Estimated by a model fitted to DFT

Crystal & Symmetry & Case & Theory & Result \\
\hline
silicon & - & Se_Si-Sr_Si pair & ML-HSE06 & complex binding energy, Se_Si(+1) + Sr_Si(0) → Se_Si–Sr_Si(+1) 2.02 eV \\
rutile TiO2 & - & C on Ti's site next to a vacancy of Ti & ML-HSE06 & reaction energy gain for C_Ti(0) + v_Ti(-4) → C_Ti–v_Ti(-4) 0.83 eV \\
beta-Si3N4 & - & substitutional Mn on the Si site immediately neighbouring a single As atom replacing Si & ML-estimated HSE06 & binding energy in the neutral charge state 2.8 eV \\
monoclinic Ga2O3 & - & Zr replacing a Ga atom paired with Zr in place of one Ga atom & ML-predicted HSE06 & binding energy (positive if they attract) (between neutral defects) -0.31 eV \\
θ-Al2O3 & - & Si substituting for Al next to interstitial C & ML-predicted HSE06 & binding energy (positive if they attract) (Si_Al(+1) + C_i(-1) → Si_Al–C_i(0)) 1.18 eV \\
h-BN & P63/mmc & complex of bromine in place of one nitrogen atom and niobium substituting for boron & ML-predicted HSE06 & complex binding energy, Br_N(+2) + Nb_B(0) → Br_N–Nb_B(+2) 1.49 eV \\
rutile SnO2 & P42/mnm & 1NN complex of one Mg atom in place of a host Sn atom with substitutional Zn on the Sn site & surrogate HSE06 & binding energy evaluated at the conduction band's bottom -1.52 eV \\
InGaZnO4 & P2/m & As atom occupying an O site beside an As_In substitution, an ordered alloy & surrogate HSE06 & binding energy, neutral complex from neutral partners 1.6 eV \\
bixbyite In2O3 & - & Ca atom occupying an In site next to Nb substituting for In & surrogate HSE06 & complex binding energy, Ca_In(-1) + Nb_In(+2) → Ca_In–Nb_In(+1) 1.01 eV \\
zinc-blende AlAs & F-43m & Te on As's site next to interstitial Na & surrogate HSE06 & association energy for Te_As(+1) + Na_i(+1) + 2 e⁻ → Te_As–Na_i(0) -0.06 eV \\
monoclinic HfO2 & - & Cu on Hf's site next to Lu on Hf's site & ML-predicted HSE06 & binding energy at E_F = mid-gap -0.14 eV \\
SiGe, ordered as zinc blende (the real alloy is random) & - & Au at a Si site paired with a Fe atom at an interstitial site & surrogate HSE06 & complex binding energy for total charge -2 0.58 eV \\
diamond-cubic Ge & Fd-3m & Ga_Ge-Cl_i complex & surrogate HSE06 & defect-pair binding energy for Ga_Ge(-1) + Cl_i(+1) → Ga_Ge–Cl_i(0) 0.68 eV \\
wurtzite GaN & P63mc & nearest-neighbor pair of an extra, interstitial Mn atom and substitutional Zn on the Ga sublattice & ML-estimated HSE06 & binding energy (positive if they attract) (Zn_Ga(-1) + Mn_i(+3) → Zn_Ga–Mn_i(+2)) 2.27 eV \\
4H-SiC & P63mc & N_C-S_Si complex & surrogate HSE06 & neutral binding energy 1.55 eV \\
diamond (C) & - & single Ge atom replacing C as a nearest neighbour of the Sc-on-C substitution & estimated HSE06 & reaction energy gain for Ge_C(0) + Sc_C(+1) → Ge_C–Sc_C(+1) 1.98 eV \\
cubic Y2O3 & Ia-3 & N atom at an interstitial site beside K in place of one Y atom & ML-HSE06 & reaction energy gain for K_Y(-1) + N_i(+2) → K_Y–N_i(+1) 2.08 eV \\
alpha-quartz SiO2 & P3221 & single Br atom replacing O next to Si at a site normally held by O & ML-estimated HSE06 & binding energy at E_F = the valence band's top -0.8 eV \\
zinc-blende CdTe & - & Si_Te substitution paired with interstitial Cl & ML-HSE06 & binding energy with the Fermi level at the conduction band's bottom -0.68 eV \\
ZrSiO4 & I41/amd & Be on Si's site next to In on Zr's site & ML-HSE06 & binding energy associated with Be_Si(-2) + In_Zr(-1) → Be_Si–In_Zr(-3) -0.65 eV \\
Hf0.5Zr0.5O2 in hafnia's polar orthorhombic form, with Hf and Zr in alternate (001) planes & - & Re on Hf's site next to interstitial N & ML-predicted HSE06 & reaction energy gain for Re_Hf(+2) + N_i(-1) → Re_Hf–N_i(+1) 1.16 eV \\
2H-WSe2 & P63/mmc & nearest-neighbour configuration of one Na atom in place of a host W atom and a single W vacancy & estimated HSE06 & fixed-charge binding energy (q = +1) 2.57 eV \\
wurtzite AlN & - & C on Al's site next to Ga on Al's site & ML-predicted HSE06 & Fermi-level-dependent binding energy at the valence band's top 0.08 eV \\
ZB GaAs & - & complex of aluminum substituting for gallium and indium in place of one gallium atom & ML-predicted HSE06 & binding energy with pair and constituents neutral -0.01 eV \\
CuAu-type InGaAs2 & - & I_As-Sn_In pair, an ordered alloy & surrogate HSE06 & binding energy (positive if they attract) (Fermi level at the valence band's top) -0.89 eV \\
zinc-blende BAs & - & As on B's site next to interstitial Cl & ML-predicted HSE06 & reaction energy gain for As_B(+1) + Cl_i(+1) → As_B–Cl_i(+2) 0.33 eV \\
tungstenite (WS2) & P63/mmc & La_W-Ta_W complex & ML-predicted HSE06 & energy gain upon La_W(-1) + Ta_W(-1) → La_W–Ta_W(-2) -0.48 eV \\
zinc-blende ZnSe & - & Sn on the Zn sublattice in the first coordination shell of one Na atom in place of a host Zn atom & ML-estimated HSE06 & binding energy associated with Na_Zn(-1) + Sn_Zn(+2) → Na_Zn–Sn_Zn(+1) 0.79 eV \\
ZnTe & F-43m & germanium replacing a zinc atom paired with substitutional oxygen on the tellurium sublattice & ML-predicted HSE06 & E_B (neutral) 0.5 eV \\
tetragonal SrTiO3 & - & substitutional Cu on the Ti site in the first coordination shell of the F-on-O substitution & ML-estimated HSE06 & binding energy when E_F lies at mid-gap 0.33 eV \\
bulk 2H-MoS2 & - & Re occupying one Mo site adjacent to substitutional Re on the Mo site & ML-predicted HSE06 & binding energy (positive if they attract) (Fermi level at the valence band's top) -0.55 eV \\
monoclinic ZrO2 & - & Zn_Zr substitution beside substitutional Sr on the Zr sublattice & ML-estimated HSE06 & binding energy for Sr_Zr(0) + Zn_Zr(-2) → Sr_Zr–Zn_Zr(-2) 1.49 eV \\